Estimates, from a fitted model

Columns: ML-estimated band gap [eV]; ML-estimated volume per atom V₀ [Å³/atom]
Ce₀.₉₉Dy₀.₀₁O₂ [Fm-3m, #225] | 3.24, 13.23
Tl₂SnBr₆ | 2.80, 31.9
ZnTe₀.₉₉S₀.₀₁ | 2.24, 28.1
EuTlVS₄ | 0.93, 23.6
Cs₄Ti₂.₅Al₀.₅S₁₅ | 1.73, 27.9
LaMnO4 | 1.74, 13.40
Ni₀.₁Cu₁.₉O | 2.39, 12.68
ordered Mg₀.₅Hg₁.₅SeCl₂ | 2.37, 26.5
Cd₀.₅₃Ca₀.₄₇O | 3.46, 13.29
CsYHgS₃ | 3.17, 27.7
Rb₁.₅₄Cu₀.₉₈Ti₇.₀₂O₁₆ | 2.28, 12.47
Na3As0.8Sb0.2S4 | 2.96, 22.7
CsPr₂AgSe₄ | 1.71, 29.8
La₃AlO₆ | 5.62, 15.48
Li₂NiSi₃S₈ | 2.39, 19.85
Ta2ZnP4 | 0.47, 17.72
CsCd₀.₉Be₀.₁AsSe₃ | 1.93, 31.7
Na₂Ge₂Sb₂Te₉ | 0.68, 32.4
AlPdBr₄ | 2.69, 30.2
Mg₀.₂Cd₀.₈SiP₂ | 2.17, 20.9
Tl₂Sn₃(InS₅)₂ | 1.93, 25.2
TiIn₂(SN)₂ | 1.60, 16.76
Mg₀.₁TiPb₀.₉O₃ | 3.70, 12.83
InSb₀.₇₈P₀.₂₂ | 0.25, 32.0